Predictions of a model fitted to DFT for real and hypothetical materials.

[ML-r2SCAN meta-GGA] YMn3Bi7 (space group P3121): ΔEf = -0.13 eV/atom
[ML-r2SCAN+rVV10 with HSE06 band edges] RbMnF3(100)/V2MoO8(100) junction: valence band step from V2MoO8 to RbMnF3 = 0.19 eV
[ML-r2SCAN+rVV10 with HSE06 band edges] Fd-3m LaRh2(100) on Fm-3m CaO(100) (remark: this method failed a lab check): n-SBH = 1.86 eV
[ML-r2SCAN meta-GGA] Cd2TiGeO6 (space group P21/c): r2SCAN high-frequency relative permittivity = 5.45
[ML-r2SCAN meta-GGA] Ti55Si26As19 glass (remark: a learned potential made the glass): dielectric constant κ (static) = 17.5
[ML-r2SCAN meta-GGA] Sc5Ir6In (space group Immm), neutral missing Ir atom, in the iridium-rich limit: energy of formation = 1.49 eV
[ML-r2SCAN meta-GGA] CuAuAl (space group I4mm): ΔEf = -0.24 eV/atom
[ML-r2SCAN with HSE06 band edges] Ca4Si2O7F2 (space group P21/c), S incorporated on the F sublattice (remark: further charges may be stable): acceptor ionization energy (0/1-) = 2.24 eV
[ML-r2SCAN+rVV10] Ge11Se63S26 glass (remark: a learned potential made the glass): ρ = 3.64 g/cm³
[ML-r2SCAN+rVV10 with HSE06 band edges] BiAl3Te3 (space group Cmc21), native Te interstitial (remark: further charges may be stable): donor level (1+/0) above Ev = 0.41 eV
[ML-r2SCAN meta-GGA] V2ReNi (space group P42/mmc): bulk modulus B0 = 257 GPa
[ML-r2SCAN+rVV10] monolayer ZrSe2 on Cu(111): unrelaxed work of adhesion = 1.04 J/m2
[ML-r2SCAN+rVV10 with HSE06 band edges] CdSbLaSe (space group P-4), Li on Cd's site (remark: further charges may be stable): acceptor ionization energy (0/1-) = 0.00 eV
[ML-r2SCAN meta-GGA] orthorhombic perovskite yttrium cobaltite: bulk modulus B0 = 216 GPa
[ML-r2SCAN+rVV10 with HSE06 band edges] tetragonal BaTiO3(110)/ScVO4(100) junction: valence band step from ScVO4 to BaTiO3 = 0.76 eV
[ML-r2SCAN and r2SCAN+rVV10] HgGa2Te4 (space group I-4): ε∞ = 10.0